Estimated by a model fitted to DFT

orthorhombic CrB4(100) on a cubic LiTl(100) substrate by ML-estimated r2SCAN+rVV10 -> work of separation 2.78 J m-2
P21/c MoO2(10-1) on Pbam Ca2SnO4(010) by ML-estimated r2SCAN+rVV10 (remark: this method failed a lab check: work of separation) -> work of separation 1.43 J m-2
Aem2 Ta3S2(010) on Pnma PtGe(011) by ML-estimated r2SCAN+rVV10 -> work of separation 0.63 J m-2
P63/mmc Co(10-10) on Pmmn TaNi3(100) by ML-estimated r2SCAN+rVV10 -> work of separation 4.35 J m-2
orthorhombic Bi2TeO6(110) on a cubic RbF(100) substrate by ML-estimated r2SCAN+rVV10 -> work of separation 0.51 J m-2
cubic ZrRu(100) on a SnSe(100) [Pnma] substrate by ML-estimated r2SCAN+rVV10 (remark: this method failed a lab check: work of separation) -> work of separation 2.61 J m-2
Pt3Sn(111) on a Si-ended V3Si(111) (A15 structure) substrate by ML-estimated r2SCAN+rVV10 (remark: this method has passed no lab check, and failed one on pairs that react) -> work of separation 3.72 J m-2
Immm V3B4(001) on F-43m ZnS(110) by ML-estimated r2SCAN+rVV10 (remark: this method failed a lab check: work of separation) -> work of separation 1.85 J m-2
orthorhombic W2C(010) on a cubic Mo3Ga(110) substrate by ML-estimated r2SCAN+rVV10 -> work of separation 5.82 J m-2
orthorhombic V2C(110) on an orthorhombic SnS(100) substrate by ML-estimated r2SCAN+rVV10 (remark: this method failed a lab check: work of separation) -> work of separation 2.81 J m-2
tetragonal Sr2Nb5O9(001) on a cubic ZnAl2O4(100) substrate by ML-estimated r2SCAN+rVV10 (remark: this method failed a lab check: work of separation) -> work of separation 2.55 J m-2
cubic K(110) on an orthorhombic Zr2Se(100) substrate by ML-estimated r2SCAN+rVV10 -> work of separation 0.7 J m-2
Fm-3m Co2MnAl(111) on P-62m Pd2Ge(10-10) by ML-estimated r2SCAN+rVV10 -> work of separation 3.93 J m-2
cubic Ag(100) on a trigonal Ti2O(10-10) substrate by ML-estimated r2SCAN+rVV10 -> work of separation 3.12 J m-2
tetragonal Pt2Si(112) on a tetragonal Mo2B(001) substrate by ML-estimated r2SCAN+rVV10 -> work of separation 4.27 J m-2
cubic ScAl3(100) on an orthorhombic TaB(010) substrate by ML-estimated r2SCAN+rVV10 -> work of separation 3.9 J m-2
cubic PrMg(100) on a monoclinic Ca3WO6(10-1) substrate by ML-estimated r2SCAN+rVV10 (remark: this method failed a lab check: work of separation) -> work of separation 1.83 J m-2
trigonal TiSe2(0001) on a hexagonal BaAgSb(10-12) substrate by ML-estimated r2SCAN+rVV10 (remark: this method failed a lab check: work of separation) -> work of separation 0.76 J m-2
P-3m1 Zr5Te6(10-11) on Pm-3m VTc(110) by ML-estimated r2SCAN+rVV10 -> work of separation 2.15 J m-2
Tl(0001) on a Mo2B(101) (CuAl2 structure) substrate by ML-estimated r2SCAN+rVV10 (remark: this method has passed no lab check, and failed one on pairs that react) -> work of separation 1.99 J m-2
tetragonal Co2B(101) on a cubic Pt(110) substrate by ML-estimated r2SCAN+rVV10 -> work of separation 4.99 J m-2
orthorhombic Bi2SiO5(100) on a cubic MgIn2S4(100) substrate by ML-estimated r2SCAN+rVV10 -> work of separation 1.24 J m-2
cubic ScSb(100) on a hexagonal AuSn(10-11) substrate by ML-estimated r2SCAN+rVV10 -> work of separation 1.19 J m-2
hexagonal WN(10-10) on a hexagonal CdSe(0001)A substrate by ML-estimated r2SCAN+rVV10 (remark: this method failed a lab check: work of separation) -> work of separation 0.42 J m-2